At the ML-r²SCAN level, BeLi2Te2 (Ibam) shows an ε_elec from r2SCAN of 5.71. At the ML-r2SCAN and r2SCAN+rVV10 level, CdSr2As2 (Ibam) shows an optical dielectric constant of 8.8. At the ML-r2SCAN and HSE06 level, Ca3Tl2O6 (Pbam) shows an optical dielectric constant of 4.41. According to ML-r²SCAN, CsMgPS4 (P21/m) has an ε_elec from r2SCAN of 3.76.